Estimated by a model fitted to DFT

ML-predicted HSE06 run on HfO2 (Pca21), Ba on Hf's site next to Zr on Hf's site (remark: shallow levels aren't counted) finished: 0/-2 level relative to the VBM = 1.49 eV
ML-HSE06 run on hexagonal La2O3 (P-3m1), O at an interstitial site and one Na atom in place of a host La atom side by side finished: Fermi-level-dependent binding energy at the conduction band's bottom = -0.1 eV
surrogate r2SCAN run on GaSb (F-43m), migration of interstitial Ni, zinc-blende, charge +2 finished: migration energy = 0.57 eV
ML-estimated HSE06 run on wurtzite ZnO, complex of a sodium atom occupying a zinc site and niobium on the zinc site (remark: shallow levels aren't counted) finished: depth of the +2/+1 level below the CBM = 0.58 eV